Estimates for ideal, clean interfaces

ML-predicted r2SCAN+rVV10 run on BaF2 (111) on SnTe (100) finished: work of interfacial separation = 0.3 J/m²
ML-predicted r2SCAN+rVV10 run on Ti5Te4 (110) on FePt (001) finished: work of interfacial separation = 2.2 J/m²
ML-predicted r2SCAN+rVV10 run on SrZrN2 (10-14) on RbBr (100) finished: work of interfacial separation = 0.4 J/m²
ML-predicted r2SCAN+rVV10 run on RuAl (110) on SrAs (10-10) (remark: this method failed a lab check: work of separation) finished: work of interfacial separation = 2.3 J/m²
ML-predicted r2SCAN+rVV10 run on Ni2Si (101) on Ga (100) finished: work of interfacial separation = 2.7 J/m²
ML-predicted r2SCAN+rVV10 run on Fe3C (010) on HfB2 (11-20) finished: work of interfacial separation = 4.1 J/m²
ML-predicted r2SCAN+rVV10 run on Pmmn Cu3Sn(100) on Cmcm YGe(111) finished: work of interfacial separation = 1.8 J/m²
ML-predicted r2SCAN+rVV10 run on Fm-3m Co2FeGa(100) on Fd-3m Ge(100) (remark: this method failed a lab check: work of separation) finished: work of interfacial separation = 3.6 J/m²
ML-predicted r2SCAN+rVV10 run on FeCo (110) on PdTe (10-10) finished: work of interfacial separation = 2.2 J/m²
ML-predicted r2SCAN+rVV10 run on Pmmn Cu3Sn(100) on P63/mmc Ta3AlC2(0001) finished: work of interfacial separation = 3.6 J/m²
ML-predicted r2SCAN+rVV10 run on TiSe (10-10) on Ba2HfS4 (001) (remark: this method failed a lab check: work of separation) finished: work of interfacial separation = 0.8 J/m²
ML-predicted r2SCAN+rVV10 run on TiW (100) [bcc (100)] on AuI (001) (remark: this method failed a lab check: work of separation) finished: work of interfacial separation = 1.4 J/m²